These calculated values have been blurred a little, so none is exact

crystal; symmetry; case; method; remark; result
MgO; Fm-3m; Li replacing Mg paired with B replacing Mg (Li_Mg–B_Mg); approximate HSE06 hybrid DFT; -; transition level below conduction band (0/-1) 0.36 eV
monoclinic HfO₂; P2₁/c; Ti replacing Hf paired with Si replacing Hf (Ti_Hf–Si_Hf); approximate HSE06 hybrid DFT; -; transition level below conduction band (-1/-2) 0.87 eV
A-type La₂O₃; -; missing O atom paired with Sr replacing La (V_O–Sr_La); approximate HSE06 hybrid DFT; -; transition level below conduction band (0/-1) 0.56 eV
diamond cubic Si; Fd-3m; Se on Si's site next to a vacancy of Si; approximate HSE06 hybrid DFT; -; transition level below conduction band (0/-1) 0.28 eV
α-Al₂O₃; R-3c; F replacing O paired with F replacing O (F_O–F_O); approximate HSE06 hybrid DFT; -; transition level below conduction band (0/-2) -0.26 eV
wurtzite GaN; P63mc; C on N's site; approximate HSE06 hybrid DFT; -; transition level below conduction band (0/-1) 2.34 eV
HfZrO₄; Pc; missing O atom paired with Y replacing Zr (V_O–Y_Zr), atomically ordered alloy; approximate HSE06 hybrid DFT; -; transition level below conduction band (0/-1) 0.92 eV
cubic Y₂O₃; -; Si replacing Y paired with F replacing O (Si_Y–F_O); approximate HSE06 hybrid DFT; -; transition level below conduction band (+3/+2) 5 eV
zinc-blende GaP; -; interstitial H atom paired with an interstitial H atom (Hᵢ–Hᵢ); approximate HSE06 hybrid DFT; at or just beyond a band edge in HSE06; transition level below conduction band (+2/0) 2.36 eV